crystal & space group & theory & cohesive energy [eV/atom] \\
\hline
NiPt$_3$ & P6$_3$/mmc, No. 194 & ML-r²SCAN & 5.38 \\
Bi2SbSe5 & P2/m & ML-r2SCAN+rVV10 & 2.97 \\
ScMn3Ge2 & C2/m & ML-r²SCAN & 3.94 \\
Li$_3$BeI$_2$Br$_3$ & C2, No. 5 & ML-r2SCAN+rVV10 & 3.13 \\
CsGa$_4$Bi$_3$ & P4/mmm, No. 123 & ML-r²SCAN & 2.46 \\
InY2Pt & Cmcm & ML-r²SCAN & 5.04 \\
Nb$_6$O & Pmma, No. 51 & ML-r²SCAN & 6.56 \\
CaSnF$_4$ & Cmc2$_1$, No. 36 & ML-r²SCAN & 4.75 \\
Hf3AgC2 & P63/mmc & ML-r²SCAN & 6.97 \\
LiNbMoO$_6$ & Imm2, No. 44 & ML-r²SCAN & 5.87 \\
Tl$_5$Ca$_3$Br$_{12}$ & P$\bar{6}$2m, No. 189 & ML-r2SCAN+rVV10 & 3.27 \\
Y$_5$Hf$_3$N$_8$ & R$\bar{3}$m, No. 166 & ML-r2SCAN+rVV10 & 7.08 \\
YTh$_2$N$_3$ & P$\bar{3}$m1, No. 164 & ML-r²SCAN & 6.87 \\
ScAl$_2$CrO$_6$ & P2$_1$/m, No. 11 & ML-r²SCAN & 6.38 \\
BeO$_6$ & I$\bar{4}$2d, No. 122 & ML-r²SCAN & 3.36 \\
LuTaBiAsO8 & P21/m & ML-r2SCAN+rVV10 & 5.91 \\